Neural-network predictions for possibly hypothetical materials (not calculations)

Q: What does ML-r2SCAN give for scandium bismuth sulfide (Sc₂BiS) (P-6m2, hexagonal)?
A: The plasma frequency is 3.3 eV.

Q: What does ML-r2SCAN+rVV10 with HSE06 band edges give for SrHfO₃(001) on top of WSe₂(0001), coincidence cell 2?
A: The valence offset (film less substrate) is -2.0 eV.